Surrogate-model predictions

Pmn21 Ag3AsS4(010) on R-3m TlSbTe2(0001)
functional: ML-r2SCAN+rVV10
work of separation per unit area: 0.3 J/m^2

Fd3̄m Mg₂GeO₄(111) with a P6₃/mmc Ti₃Al(0001) overlayer
functional: ML-r2SCAN+rVV10
remark: this method failed a lab check: work of separation
work of separation per unit area: 3.8 J/m^2

Cmcm NbB(010) with an I4/mcm W₅Si₃(101) overlayer
functional: ML-r2SCAN+rVV10
work of separation per unit area: 4.7 J/m^2

YF₃(001) (β-YF3 structure) covered by Hf(0001)
functional: ML-r2SCAN+rVV10
remark: this method failed a lab check: a work of adhesion's change between two substrates
interface separation energy: 1.4 J/m^2

Amm2 KNbO₃(010) with a Fm3̄m Yb(111) overlayer
functional: ML-r2SCAN+rVV10
remark: this method failed a lab check: work of separation
work of separation per unit area: 1.7 J/m^2

R3̄m Tl₂O(0001) with a Fd3̄m ZrW₂(111) overlayer
functional: ML-r2SCAN+rVV10
remark: this method failed a lab check: work of separation
work of separation per unit area: 1.6 J/m^2

Cr(110) on NiSi2(110) (fluorite structure)
functional: ML-r2SCAN+rVV10
remark: this method has passed no lab check, and failed one on pairs that react
interface separation energy: 3.8 J/m^2

Pna2₁ MgSiN₂(100) with a Fm3̄m CdO(100) overlayer
functional: ML-r2SCAN+rVV10
work of separation per unit area: 1.9 J/m^2

P6̄2m Pd₂Si(0001) with a Pm3̄m LaSn₃(111) overlayer
functional: ML-r2SCAN+rVV10
work of separation per unit area: 2.4 J/m^2

P-3c1 Mg4Nb2O9(0001) on P63/mmc Na3P(10-10)
functional: ML-r2SCAN+rVV10
work of separation per unit area: 1.6 J/m^2

Pm3̄m BaSnO₃(100) with a Pm3̄m NbO(100) overlayer
functional: ML-r2SCAN+rVV10
remark: this method failed a lab check: work of separation
work of separation per unit area: 4 J/m^2

P3̄m1 SrZn₂P₂(0001) with a P6₃/mmc GaS(0001) overlayer
functional: ML-r2SCAN+rVV10
work of separation per unit area: 0.3 J/m^2

MoB(110) (α-MoB structure) covered by Al(001)
functional: ML-r2SCAN+rVV10
remark: this method has passed no lab check, and failed one on pairs that react
interface separation energy: 3 J/m^2

Fm3̄m Th(111) with a P2₁/c Co₂Al₉(001) overlayer
functional: ML-r2SCAN+rVV10
work of separation per unit area: 2.9 J/m^2

P4/nmm WO₃(001) with a Pnma Sb₂S₃(100) overlayer
functional: ML-r2SCAN+rVV10
work of separation per unit area: 0.2 J/m^2

Fm3̄m Co₂MnSi(111) with a P2₁3 PdGa(111) overlayer
functional: ML-r2SCAN+rVV10
work of separation per unit area: 4.2 J/m^2